{"compound": "amorphous Si44B36Al20 oxide", "method": "ML-r²SCAN+rVV10", "remark": "a learned potential made the glass", "mass density (ρ) [g/cc]": 2.16}
{"compound": "amorphous Pd56Si44 oxide", "method": "ML-r²SCAN+rVV10", "remark": "a learned potential made the glass", "mass density (ρ) [g/cc]": 4.21}
{"compound": "Fe54Co22Ta12B12 metallic glass (at.%)", "method": "ML-r2SCAN meta-GGA", "remark": "a learned potential made the glass", "mass density (ρ) [g/cc]": 9.47}
{"compound": "a-Sb23Se77 (at.%)", "method": "ML-r²SCAN+rVV10", "remark": "a learned potential made the glass", "mass density (ρ) [g/cc]": 4.86}
{"compound": "Fe47Co30P23 metallic glass (at.%)", "method": "ML-r2SCAN meta-GGA", "remark": "a learned potential made the glass", "mass density (ρ) [g/cc]": 7.41}
{"compound": "a-(MgO)0.63(SrO)0.22(SnO2)0.15", "method": "ML-r²SCAN+rVV10", "remark": "a learned potential made the glass", "mass density (ρ) [g/cc]": 4.12}
{"compound": "a-Si0.95B0.05O1.008N0.645", "method": "ML-r²SCAN+rVV10", "remark": "a learned potential made the glass", "mass density (ρ) [g/cc]": 2.56}
{"compound": "a-(ZrO2)0.59(TiO2)0.41", "method": "ML-r²SCAN+rVV10", "remark": "a learned potential made the glass", "mass density (ρ) [g/cc]": 4.91}